rhombohedral Ag5Mg12Ba2 (R-3m, No. 166) | ML-DFT-r2SCAN | reflectivity at 450 nm: 70 %
rhombohedral TaTiP2As2 (R-3m, No. 166) | ML-DFT-r2SCAN | reflectivity at 450 nm: 49 %
Eu2ZnSn3 (P63/mmc) | ML-DFT-r2SCAN | reflectivity at 450 nm: 56 %
triclinic Ni5V2Mn5Ta8 (P-1, No. 2) | ML-DFT-r2SCAN | reflectivity at 450 nm: 56 %
tetragonal Mg9SrSb2 (I4_1/amd, No. 141) | ML-DFT-r2SCAN | reflectivity at 450 nm: 67 %
tetragonal Ir3CaB2 (I4/mmm, No. 139) | ML-DFT-r2SCAN | reflectivity at 450 nm: 42 %
tetragonal Sn3Pd4LaSr2 (P-4m2, No. 115) | ML-DFT-r2SCAN | reflectivity at 450 nm: 40 %
rhombohedral CaCe6Mg2B3Pt26 (R-3m, No. 166) | ML-DFT-r2SCAN | reflectivity at 450 nm: 54 %
trigonal Ga20Zn21Mg3Hf4 (P-31m, No. 162) | ML-DFT-r2SCAN | reflectivity at 450 nm: 71 %
Sc4CuGaO (Cmcm) | ML-DFT-r2SCAN | reflectivity at 450 nm: 47 %
CaDyZn2Si3Pt4 (Imm2) | ML-DFT-r2SCAN | reflectivity at 450 nm: 42 %
Sr2YBPdPt6C (I4mm) | ML-DFT-r2SCAN | reflectivity at 450 nm: 50 %